Estimates from a network trained on simulations (not calculations)

ML-DFT (r2SCAN) predicts that HoSr₂SbS₆ in P2₁/c, #14 has a clamped-ion dielectric permittivity ε(∞) of 6.7.
ML-DFT (r2SCAN) gives CsCdF₃ (cesium cadmium fluoride) in Pm3̄m, #221 a clamped-ion dielectric permittivity ε(∞) of 2.5.
ML-DFT (r2SCAN) gives Na2NiGeI3Br3 in P21/m an electronic part of the relative permittivity at the r²SCAN level of 4.6.
ML-DFT (r2SCAN) gives Ti₂Ba₆SiO₁₂ in C2/m, #12 a clamped-ion dielectric permittivity ε(∞) of 4.2.
ML-HSE06, on the structure from r2SCAN+U predicts that Ni₆Bi₃H₃Au₂O₂₂ in C2, #5 has an ε_∞ (HSE06) of 5.8.
ML-DFT (r2SCAN) predicts that RuZn₅Hg₁₁NaO₁₈ in P1, #1 has a clamped-ion dielectric permittivity ε(∞) of 5.7.
ML-DFT (r2SCAN) gives Si₃O₃N₂ in Cmcm, #63 an electronic part of the relative permittivity at the r²SCAN level of 3.1.
ML-DFT (r2SCAN) predicts that CsNa(NO3)2 in C2/m has a clamped-ion dielectric permittivity ε(∞) of 2.2.
ML-r2SCAN+U and HSE06 gives W₃Bi₂Fe₃Sr₈O₂₄ in P6₃, #173 a clamped-ion dielectric permittivity ε(∞) of 4.7.
ML-hybrid DFT (HSE06) predicts that Ba₂MnTaO₆ (barium manganese tantalum oxide) in I4/mmm, #139 has a clamped-ion dielectric permittivity ε(∞) of 4.7.
ML-hybrid DFT (HSE06) predicts that Hg₂In₆Zn₇Cs₄Se₂₀ in P2₁, #4 has a clamped-ion dielectric permittivity ε(∞) of 5.7.
ML-hybrid DFT (HSE06) predicts that Ba3Ti2O7 in I4/mmm has a clamped-ion dielectric permittivity ε(∞) of 4.8.